In place of calculations or measurements, all entries below give a machine-learned model's estimate of what the named method would yield. Some random noise has been added.

For an interface holding an amount of Cl equivalent to 1.08 ML between In(101) and Ta-terminated Ta<sub>2</sub>N(0001) (remark: this method has passed no lab check, and failed one on pairs that react), the relaxed interfacial work of separation at the ML-predicted r²SCAN+rVV10 level of theory is 0.5 J m-2.
Note on V(110) on Zr-terminated Zr<sub>2</sub>SnC(0001) with 5.1e14 atoms/cm² of F between them (remark: this method has passed no lab check, and failed one on pairs that react): relaxed film-substrate work of separation with ML-predicted r²SCAN+rVV10 is about 2.1 J m-2.
For substitutional Al on the Ge site placed at the TiSi<sub>2</sub>-on-Ge(001) interface (remark: an idealized interface), we find the ML-predicted r²SCAN segregation energy (negative when the best interface site is more stable than a site inside the semiconductor) to be -0.7 eV.
For a single P atom replacing Mo directly beside an empty Se lattice site in single-layer MoSe<sub>2</sub> (remark: all defects neutral), the pairwise binding energy expected from ML-predicted HSE is 2.8 eV.
In the case of Si on Al's site next to interstitial Pd in wurtzite AlN (P63mc), the binding energy Eb for neutral defects (energy released on pairing) from ML-predicted HSE is about 1.1 eV.
The entry for interstitial S at the interface between VNi<sub>2</sub>Ga and SiGe(110) (remark: an idealized interface) records the ML-predicted r²SCAN segregation energy (minimum dopant energy over interface sites minus its energy within the semiconductor) as about -1.9 eV.
For a defect pair of a ruthenium interstitial and substitutional arsenic in Si-I, the binding energy of the complex for neutral pair from neutral constituents (energy released on pairing) at the ML-predicted HSE level of theory is about 0.42 eV.
Within ML-predicted r²SCAN, the segregation energy (energy change on moving the dopant from inside the semiconductor to its most stable interface site) for the Zr_i defect in the interfacial region of Ga<sub>0.9</sub>Al<sub>0.1</sub>O<sub>1.5</sub>/Si(001) (remark: an idealized interface; a learned potential made the glass) comes to -2.4 eV.
Density functional theory with ML-predicted r²SCAN+rVV10 puts the interfacial work of separation (both surfaces relaxed, impurity retained by the one that binds it more strongly) for the Cu(111)/WO<sub>3</sub>(010) junction incorporating 10.8 Cl atoms per square nanometre (remark: this method failed a lab check: a work of adhesion's change between two substrates) at 0.3 J m-2.
What does ML-predicted HSE give for the binding energy of the complex (neutral pair from neutral constituents, positive if bound) of interstitial W next to interstitial Zr in zinc-blende SiGe (F-43m, an ordered alloy)? 0.7 eV.
The ML-predicted HSE data give the cumulative binding energy for a vacancy decorated with one N and two Bi on adjacent substitutional sites in diamond-cubic Ge (Fd-3m) (remark: all defects neutral) as 5.1 eV.
With exchange and correlation described by ML-predicted r²SCAN+rVV10, the relaxed work of separation (cost per unit area of detaching the film, with the impurity on the more favourable face) for Pd(111) in contact with TiN(001) across an interface containing 3.4 S atoms per square nanometre (remark: this method has passed no lab check, and failed one on pairs that react) is 1.81 J m-2.
The binding energy (positive if they attract) (between neutral defects) for a defect pair of an interstitial Pd atom and Pt substituting for Si in zinc-blende Si0.5Ge0.5 (alloy in an ordered configuration), according to ML-predicted HSE, is 1.4 eV.
